Estimated by a model fitted to DFT

formula	space group	system	theory	result
TiO2	-	Ge(i) in charge state +2, anatase	surrogate r2SCAN	hopping barrier for long-range diffusion 1.09 eV
4H-silicon carbide	P6_3mc	vacancy-mediated vanadium diffusion on the silicon sublattice, charge state -1	ML-DFT (r2SCAN)	migration barrier 4.47 eV
ZnTe	F-43m	interstitially diffusing Hf carrying total charge +1, zinc-blende	ML-estimated HSE06	migration barrier 1.68 eV
BAs	F-43m	interstitial Ge atom, q = -2, zinc-blende	estimated HSE06	activation energy for migration 1.76 eV
In2O3	Ia-3	Mn_i, q = +4, bixbyite	ML-predicted r2SCAN	migration energy 1.44 eV